Formula; Space group; Case; Method; E_ads(H) from RPBE [eV]
cubic Mg4Bi3; I-43d; (100)-oriented surface; ML-RPBE; 0.33